Machine-learning estimates, not calculations

[estimated HSE06] 3C-SiC in F-43m, No. 216, pair made of an aluminum-on-silicon substitution and a zinc-on-carbon substitution: binding energy Eb (isolated defects minus complex) for EF at the VBM = 1.46 eV
[surrogate HSE06] monoclinic HfO2 in P2_1/c, No. 14, pair made of a tantalum-on-hafnium substitution and a tungsten-on-hafnium substitution: binding energy Eb (isolated defects minus complex) for (Ta_Hf-W_Hf) (q = -2) from Ta_Hf (q = -1) + W_Hf (q = -1) = 0.01 eV